All values below are estimates from a machine-learned model of what the named method would give, not calculations or measurements. Some random noise has been added.

Estimated HSE06 | the defect in silicon made by adding Ni at an interstitial site to a cluster of two Be substituted next to a vacancy | interstitial detachment energy (cost of moving the added interstitial far from the cluster, all species neutral) | 2.4 eV
As for an interstitial Hf atom at an interface site in the amorphous Ta0.7Ga0.3O2.2/Si(001) stack (remark: an idealized interface; a learned potential made the glass), the segregation energy (final minus initial energy as the dopant leaves the semiconductor interior for the best interface site) with estimated r2SCAN comes out at -0.6 eV.
Going by estimated HSE06, the pair binding energy for a vacancy on the O sublattice in the first coordination shell of substitutional Pt on the Zr site in Hf0.5Zr0.5O2 in hafnia's polar orthorhombic form, with Hf and Zr in alternate (001) planes (remark: all defects neutral) should be 4.6 eV.
Estimated r2SCAN puts the relaxed film-substrate work of separation for Co(0001) on TiO2-ended SrTiO3(001) (cubic perovskite structure) with 5.3 atoms/nm² of H trapped beneath the film (remark: not checked against measurements) at 0.9 J/m².
Our estimated HSE06 estimate of the total binding energy (fully separated minus clustered, neutral charge states throughout) for a single SiSnV defect in Ge (Fd-3m) is about 0.99 eV.
Going by estimated r2SCAN, the relaxed interfacial work of separation for the Mo(110)/zircon-type ScPO4(100) junction incorporating 7.9e14 O atoms per square centimetre (remark: not checked against measurements) should be 0.70 J/m².
In this work, the pair binding strength (energy by which the neutral pair lies below its separate neutral constituents) for Mn substituting for Ge and the Li-on-Ge substitution in adjacent positions in the SiGe, ordered as zinc blende (the real alloy is random) lattice at the estimated HSE06 level is 0.9 eV.
Modelling α-Al2O3 with substitutional Ag on the Al site sitting right next to a vacant Al site with estimated HSE06, one finds that the pair stabilization energy (energy saved by combining two neutral defects into a neutral complex) is 1.2 eV.
For the Bi(0001)/B-ended CuAl2-type W2B(001) boundary decorated with P at 8.1 atoms per nm² (remark: this method has passed no lab check, and failed one on pairs that react), we find the estimated r2SCAN+rVV10 film-substrate work of separation (including relaxation, with the impurity remaining on the surface where it is more stable) to be about 0.59 J/m2.
The predicted segregation energy (energy change on moving the dopant from inside the semiconductor to its most stable interface site) for the NbCo2Ga (relaxed from COD 1524143)/Si(001) heterointerface hosting the Sn_Si substitutional defect (remark: an idealized interface), using estimated r2SCAN, is about -1.8 eV.
The estimated r2SCAN+rVV10 work of separation (relaxed separated slabs minus the joined interface, per unit area, with the impurity on its preferred side) for the Cu(111)/Mo2N(001) (anti-anatase structure) boundary decorated with an amount of B equivalent to 0.20 ML (remark: this method has passed no lab check, and failed one on pairs that react) is 3.16 J/m².
The neutral binding energy (referenced to the two isolated neutral defects, positive if pairing is favoured) obtained with estimated HSE06 for the nearest-neighbour pair of Se substituting for O and Zn occupying one Si site in SiO2 (P3221) is 3.2 eV.
